Predictions of a model fitted to DFT (not calculations):

ML-r2SCAN+rVV10 with HSE06 band edges run on 1L-MoSe2 contacted by Mo (110) (remark: this method failed a lab check) finished: electron injection barrier = 0.8 eV
ML-DFT (r2SCAN) run on rhombohedral Ag2AsS3Te4 (space group R-3m) finished: heat of formation = 0.0 eV atom⁻¹